Surrogate-model predictions

We ran ML-predicted HSE06 on P on O's site next to Sr on Hf's site in polar orthorhombic HfO2 (space group Pca21) (remark: shallow levels aren't counted) and found that its transition level above valence band (+3/+1) is 2.47 eV.